Surrogate-model predictions

- HfZrO4 [Pc], one Si atom in place of a host Zr atom adjacent to one Mn atom in an interstitial position, an ordered alloy: surrogate HSE06 (remark: shallow levels aren't counted) transition level above valence band (+4/+3) 1.68 eV
- diamond (C), complex of zinc in place of one carbon atom and an oxygen atom at an interstitial site: ML-estimated HSE06 (remark: shallow levels aren't counted) ε(0/-1) above the valence band maximum 2.74 eV
- wurtzite ZnO, Li-on-Zn substitution immediately neighbouring Cd at a site normally held by Zn: surrogate HSE06 (remark: shallow levels aren't counted) transition level above valence band (0/-1) 0.9 eV
- alpha-Al2O3, N atom occupying an O site next to a Ta atom occupying an Al site: ML-estimated HSE06 (remark: shallow levels aren't counted) +2/+1 thermodynamic level (from VBM) 1.15 eV
- m-ZrO2, P_Zr-F_i complex: ML-HSE06 (remark: shallow levels aren't counted) energy of the +2/+1 transition above the valence band top 0.39 eV
- 4H-SiC, one S atom in place of a host Si atom paired with Mn substituting for C at nearest-neighbour distance: ML-predicted HSE06 (remark: shallow levels aren't counted) transition level for +2/+1 relative to the VBM 0.88 eV
- bixbyite In2O3 [Ia-3], Co interstitial beside Fe at an In site: estimated HSE06 (remark: shallow levels aren't counted) +3/+2 charge-state transition energy above the VBM 0.6 eV
- rutile SnO2, oxygen vacancy beside molybdenum substituting for tin: estimated HSE06 (remark: shallow levels aren't counted) ε(+2/+1) above the valence band maximum 2.27 eV
- wurtzite GaN, complex of F substituting for N and a missing N atom: surrogate HSE06 (remark: shallow levels aren't counted) transition level above valence band (+3/+1) 1.97 eV
- β-Ga2O3, Mo-on-Ga substitution paired with one F atom in an interstitial position at nearest-neighbour distance: ML-estimated HSE06 (remark: shallow levels aren't counted) (0/-1) level measured from the valence band maximum 3.62 eV
- bulk hexagonal BN, one F atom in an interstitial position and B at a site normally held by N side by side: ML-estimated HSE06 (remark: shallow levels aren't counted) location of ε(-1/-3) above the valence band edge 5.01 eV
- cubic Y2O3 [Ia-3], one Ge atom in place of a host Y atom adjacent to Ga occupying one Y site: surrogate HSE06 (remark: shallow levels aren't counted) -2/-3 charge-state transition energy above the VBM 5.13 eV
- c-Si, nearest-neighbour pair of Pt at a site normally held by Si and Au on the Si sublattice: ML-predicted HSE06 (remark: shallow levels aren't counted) ε(-1/-2) referenced to the valence band edge 1.04 eV
- alpha-quartz SiO2 [P3221], complex of substitutional Ba on the Si site and interstitial O at nearest-neighbour separation: ML-predicted HSE06 (remark: shallow levels aren't counted) E(+2/+1) − E_VBM 0.99 eV
- cubic Sc2O3 [Ia-3], 1NN complex of a single Li interstitial with Cu occupying one Sc site: estimated HSE06 (remark: shallow levels aren't counted) ε(+2/+1) above the valence band maximum 0.33 eV
- Si2N2O [Cmc21], Cl_O-N_O pair: surrogate HSE06 (remark: shallow levels aren't counted) transition level above valence band (0/-2) 4.99 eV
- β-Si3N4 [P63/m], O on the N site next to Sc in place of one Si atom: ML-predicted HSE06 (remark: shallow levels aren't counted) thermodynamic charge transition level (0/-2) from the valence band 4.72 eV
- 2H-MoS2, W_Mo substitutional defect as a nearest neighbour of Hf occupying one Mo site: ML-HSE06 (remark: shallow levels aren't counted) thermodynamic charge transition level (0/-1) from the valence band 0.15 eV
- wurtzite AlN, complex of substitutional C on the N sublattice and a Mo atom occupying an Al site: ML-estimated HSE06 (remark: shallow levels aren't counted) +1/0 thermodynamic level (from VBM) 2.75 eV
- fluorite CaF2, Be_Ca-Zr_Ca complex: ML-HSE06 (remark: shallow levels aren't counted) ε(+1/0) referenced to the valence band edge 7.34 eV
- wurtzite BeO, nearest-neighbor pair of a Si atom occupying an O site and F in place of one O atom: surrogate HSE06 (remark: shallow levels aren't counted) energy of the +7/+5 transition above the valence band top 0.57 eV
- diamond-cubic Ge [Fd-3m], bismuth replacing a germanium atom next to platinum at a germanium site: estimated HSE06 (remark: shallow levels aren't counted) ε(+1/0) referenced to the valence band edge 0.2 eV
- hafnon, HfSiO4, vacancy left by a missing Si atom with one La atom in place of a host Si atom as its nearest neighbour: estimated HSE06 (remark: shallow levels aren't counted) -3/-4 thermodynamic level (from VBM) 3.59 eV